ML estimates

We ran ML-r²SCAN with spin–orbit coupling on GaAlSr2Se5 [Cmc21, orthorhombic] and found that its VB spin-splitting coefficient α is 0.1093 eV Å.
When RbSH [P21/m] is calculated with ML-r²SCAN with spin–orbit coupling, the VB spin-splitting coefficient α is 0.0000 eV Å.
We ran ML-r²SCAN with spin–orbit coupling on C2H10Cl2N2Pd [P4/mnc, tetragonal] and found that its VB spin-splitting coefficient α is 0.0000 eV Å.
We ran ML-r²SCAN with spin–orbit coupling on TaZnNi3P3F28 [P21] and found that its VB spin-splitting coefficient α is 0.0658 eV Å.
We ran ML-r²SCAN with spin–orbit coupling on Li2CsBN2 [I4/mmm, tetragonal] and found that its VB spin-splitting coefficient α is 0.0000 eV Å.
When Li8PaB7C7F48 [P21/c] is calculated with ML-r²SCAN with spin–orbit coupling, the VB spin-splitting coefficient α is 0.0000 eV Å.
When LiCdVO4 [Cmcm] is calculated with ML-r²SCAN with spin–orbit coupling, the VB spin-splitting coefficient α is 0.0000 eV Å.
When FrBrF2 [R-3m, rhombohedral] is calculated with ML-r²SCAN with spin–orbit coupling, the VB spin-splitting coefficient α is 0.0000 eV Å.
We ran ML-r²SCAN with spin–orbit coupling on Ta3Sr2Rb3O11 [R-3m, rhombohedral] and found that its VB spin-splitting coefficient α is 0.0000 eV Å.
We ran ML-r²SCAN with spin–orbit coupling on C13H16LaNO2 [C2/c, monoclinic] and found that its VB spin-splitting coefficient α is 0.0000 eV Å.
When AlO2 [C2/m, monoclinic] is calculated with ML-r²SCAN with spin–orbit coupling, the VB spin-splitting coefficient α is 0.0000 eV Å.
We ran ML-r²SCAN with spin–orbit coupling on MnSrBaO3 [C2/m, monoclinic] and found that its VB spin-splitting coefficient α is 0.0000 eV Å.
When C11H12N2O3Ba [P-1, triclinic] is calculated with ML-r²SCAN with spin–orbit coupling, the VB spin-splitting coefficient α is 0.0000 eV Å.
When TeTl5Se8 [C2, monoclinic] is calculated with ML-r²SCAN with spin–orbit coupling, the VB spin-splitting coefficient α is 0.2451 eV Å.
When RbCu2SbCl6 [R-3] is calculated with ML-r²SCAN with spin–orbit coupling, the VB spin-splitting coefficient α is 0.0000 eV Å.
We ran ML-r²SCAN with spin–orbit coupling on Rb2GeH2Se3S3 [P21/m, monoclinic] and found that its VB spin-splitting coefficient α is 0.0000 eV Å.